ScH2/Ge(111) by ML-r2SCAN with HSE06 band edges (remark: this method failed a lab check) -> electron injection barrier 0.44 eV
CoSi/AlGaN2(10-10) by ML-r2SCAN with HSE06 band edges (remark: this method failed a lab check) -> electron injection barrier 1.64 eV
Pt3Zn on InGaP2(110) by ML-r2SCAN with HSE06 band edges (remark: this method failed a lab check) -> electron injection barrier 0.87 eV
PdZn/GaN(000-1) by ML-r2SCAN with HSE06 band edges (remark: this method failed a lab check) -> electron injection barrier 1.93 eV